Properties predicted by machine learning (not simulated directly):

According to ML-r2SCAN meta-GGA, the largely disordered CuNb/HfO2 interface, with 4.5 interfacial O atoms per nm² (remark: a learned potential made the glass; this method failed a lab check) has an effective work function of 4.26 eV. According to ML-r2SCAN meta-GGA, the HfBi/SiO2 interface (remark: a learned potential made the glass; this method failed a lab check) has an effective work function of 4.19 eV. According to ML-r2SCAN meta-GGA, the largely disordered Ni3Zr/Al2O3 interface, with 2 interfacial O atoms per nm² (remark: a learned potential made the glass; this method failed a lab check) has an effective work function of 3.98 eV. According to ML-r2SCAN meta-GGA, Os3Mg on amorphous ZrO2 (remark: a learned potential made the glass; this method failed a lab check) has an effective work function of 3.75 eV. At the ML-r2SCAN meta-GGA level, the largely disordered Ca3Pd/ZrO2 interface, with 2 interfacial O atoms per nm² (remark: a learned potential made the glass; this method failed a lab check) shows an effective work function of 3.47 eV. According to ML-r2SCAN meta-GGA, the crystalline HfMoC2/Al2O3 interface, with 7 interfacial O atoms per nm² (remark: a learned potential made the glass; this method failed a lab check) has an effective work function of 4.53 eV. According to ML-r2SCAN meta-GGA, crystalline PdRe on amorphous Al2O3 (remark: a learned potential made the glass; this method failed a lab check) has an effective work function of 4.81 eV. At the ML-r2SCAN meta-GGA level, the NiCu/ZrO2 interface (remark: a learned potential made the glass; this method failed a lab check) shows an effective work function of 4.23 eV.